Estimates, from a fitted model

ML-estimated formation enthalpy per atom [eV per atom]
Be₁₃Zr (Fm3̄c, No. 226) | -0.19
WI₃ | -0.21
BiSe₀.₉₃S₀.₀₇I | -0.36
Hf₅Mg₃ | -0.02
Ag₃P | 0.03
Mn₄Ge₄N₁₁ | -0.12
AuI2 (C2/m) | -0.05
TiSiO₄ | -3.20
K₃P₅O₁₄ | -2.50
Zr5Ga3 | -0.59
Re₁₃Si₄ | -0.16
GaCI₄ | -0.13
Cu₁.₈S₀.₆Se₀.₄ | -0.22
Fe₄Ge₁₃ | -0.04
PPbO₃ | -2.03
Mo₀.₉W₀.₁N₀.₉₈ | -0.49